tetragonal CaSnV$_2$O$_8$ (No. 119), vacant O site (Va$_{O}$); ML-HSE06 (remark: further charges may be stable); transition level above valence band (+1/0): 3.6 eV
ZnO (P63mc), Ti on Zn's site; ML-DD-RSH-CAM (remark: further charges may be stable); transition level above valence band (0/-1): 4.6 eV